Hf2InNi8N2 in P21; ML-r2SCAN, quasi-harmonic to first order; mean linear thermal expansion at 300 K by r2SCAN: 10.1 10⁻⁶/K
AlCoO₁₂Sc₆ in R3̄, rhombohedral, for T = 300 K; ML-r2SCAN meta-GGA; isotopically pure lattice thermal conductivity: 18.2 W/(m K)
Al2SnO5 in P21/c, Al vacancy; ML-HSE06 hybrid DFT (remark: further charges may be stable); transition level above valence band (+1/0): 1.38 eV
Y3BiSe2 in C2/m, (131) surface; ML-r2SCAN meta-GGA; work function: 2.98 eV
Re-doped Cu at 900 K; ML-r2SCAN meta-GGA; free energy of segregation to grain boundaries: -0.26 eV
C₁₂H₁₂Br₂TlTa₂O₂ in P1̄, triclinic; ML-r2SCAN and r2SCAN+rVV10; electronic permittivity: 3.59
amorphous N53Sr31Ni16 oxynitride with 18% N; ML-r2SCAN+rVV10 (remark: a learned potential made the glass); density: 4.12 g/cm³
Ru (101̄0)/1L WSi₂N₄ junction; ML-r2SCAN+rVV10 with HSE06 band edges (remark: this method failed a lab check); electron barrier: 0.64 eV
Cs₁₂CuLi₅O₂₀PbSe₄Ta₅ in F222, orthorhombic, neutral vacant lithium site, at the Li-rich extreme; ML-r2SCAN+rVV10; defect formation energy: 3.84 eV
GdYTiO5 in I4/m; ML-r2SCAN meta-GGA; estimated band gap: 3.49 eV
Cr8Ge5Pd5 in P-3; ML-r2SCAN meta-GGA; shear modulus: 45.2 GPa
amorphous Si–W–P–O (21.5 at.% Si, 6.5 at.% W, 2.8 at.% P and 69.3 at.% O); ML-r2SCAN+rVV10 (remark: a learned potential made the glass); Young's modulus: 51.8 GPa
AlCa₂₁Ga₁₅P₂₈Sb₂ in P6̄2m, hexagonal, vacant phosphorus site; ML-r2SCAN with HSE06 band edges (remark: further charges may be stable); transition level above valence band (+1/0): 0.72 eV
AcHTe (0001) surface in P6̄m2, hexagonal, from the bulk band edges; ML-HSE06 hybrid DFT; ionization potential: 5.64 eV
amorphous As70Ta30 oxynitride with 23% N; an ML model of a learned potential; density: 5.13 g/cm³
amorphous Hf–Sc–O–N (34.5 at.% Hf, 4.7 at.% Sc, 30.4 at.% O and 30.4 at.% N); ML-r2SCAN with HSE06's shift (remark: a learned potential made the glass; this method failed a lab check); estimated Tauc gap: 3.20 eV